Surrogate-model predictions

| compound | case | functional | complex binding energy for Fermi energy at the conduction band edge (isolated defects minus complex) [eV] |
|---|---|---|---|
| diamond cubic silicon | oxygen at an interstitial site neighboring sodium at an interstitial site | estimated HSE06 hybrid DFT | 0.35 |